Task: estimate the ML-r2SCAN with HSE06 band edges result for a Pd2As contact to GaAs(001) (remark: this method failed a lab check).
Answer: electron injection barrier 0.80 eV

Q: What does ML-r2SCAN with HSE06 band edges give for WN on 6H-SiC(0001) (remark: this method failed a lab check)?
A: The electron injection barrier is 0.68 eV.

Q: What does ML-r2SCAN with HSE06 band edges give for a NbSn2 contact to AlGaN2(0001) (remark: this method failed a lab check)?
A: The electron injection barrier is 1.19 eV.

Q: What does ML-r2SCAN with HSE06 band edges give for a PdTe2 contact to GaP(001) (remark: this method failed a lab check)?
A: The electron injection barrier is 1.29 eV.

Task: estimate the ML-r2SCAN with HSE06 band edges result for MoRh3 on AlN(000-1) (remark: this method failed a lab check).
Answer: electron injection barrier 2.64 eV

Task: estimate the ML-r2SCAN with HSE06 band edges result for ZrRu2 on Si(001), with segregated Au (remark: this method failed a lab check).
Answer: electron injection barrier 0.46 eV

Task: estimate the ML-r2SCAN with HSE06 band edges result for PtIn2 on GaN(10-10) (remark: this method failed a lab check).
Answer: electron injection barrier 1.42 eV

Task: estimate the ML-r2SCAN with HSE06 band edges result for a TaSi2 contact to GaN(0001) (remark: this method failed a lab check).
Answer: electron injection barrier 0.70 eV

Task: estimate the ML-r2SCAN with HSE06 band edges result for a GdB6 contact to β-Ga2O3(001) (remark: this method failed a lab check; 4f levels left out).
Answer: electron injection barrier -0.08 eV

Q: What does ML-r2SCAN with HSE06 band edges give for a Pd3Sn contact to 4H-SiC(0001) (remark: this method failed a lab check)?
A: The electron injection barrier is 1.51 eV.

Q: What does ML-r2SCAN with HSE06 band edges give for a SrVO3 contact to O-terminated diamond(110) (remark: this method failed a lab check)?
A: The electron injection barrier is 3.12 eV.

Q: What does ML-r2SCAN with HSE06 band edges give for V3Pt on 4H-SiC(0001) (remark: this method failed a lab check)?
A: The electron injection barrier is 1.06 eV.

Q: What does ML-r2SCAN with HSE06 band edges give for a Zr3Si2 contact to AlGaN2(0001) (remark: this method failed a lab check)?
A: The electron injection barrier is 0.79 eV.

Task: estimate the ML-r2SCAN with HSE06 band edges result for a SrGe contact to ZnO(000-1) (remark: this method failed a lab check).
Answer: electron injection barrier -0.01 eV

Task: estimate the ML-r2SCAN with HSE06 band edges result for a Ti3AlC2 contact to Ga2AsP(110) (remark: this method failed a lab check).
Answer: electron injection barrier 0.81 eV

Q: What does ML-r2SCAN with HSE06 band edges give for Pt2Te3 on Si(001), with segregated Ge (remark: this method failed a lab check)?
A: The electron injection barrier is 0.61 eV.